Q: What does ML-r2SCAN+rVV10 with HSE06 band edges give for the Td-WTe$_2$–1L-MoTe$_2$ interface (remark: this method failed a lab check)?
A: The n-type Schottky barrier is 0.97 eV.

Q: What does ML-r2SCAN+rVV10 give for Bi2SnSe5 in P-1?
A: The E$_f$ is -0.37 eV per atom.

Q: What does ML-r2SCAN+rVV10 with HSE06 band edges give for a cubic V$_3$Sn(100)/hexagonal perovskite Ba$_5$Nb$_4$O$_{15}$(0001) stack (remark: this method failed a lab check)?
A: The n-type Schottky barrier is 0.41 eV.

Task: estimate the ML-r2SCAN+rVV10 result for a-Sc$_{0.56}$Si$_{0.44}$O$_{1.72}$ (remark: a learned potential made the glass).
Answer: formation energy -3.40 eV per atom

Task: estimate the ML model of the study of a defect (r2SCAN+rVV10, against HSE06's band edges) result for Al on Si's site in Cd2SnSiAs4 in I-4 (remark: further charges may be stable).
Answer: defect formation energy at mid-gap under the most favorable growth conditions 0.25 eV

Q: What does ML-r2SCAN with HSE06 band edges give for the ScAg$_4$/GaAs(001) interface (remark: this method failed a lab check)?
A: The n-type Schottky barrier is 0.34 eV.

Task: estimate the ML-r2SCAN+rVV10 result for Ca3Cu4Si3Ni2Se12 in C2/c.
Answer: modulus of rigidity (G) 22.0 GPa

Task: estimate the ML-DFT (PBEsol) result for ordered Ba$_{0.5}$Sr$_{0.5}$As in No. 8.
Answer: estimated electronic band gap 0.00 eV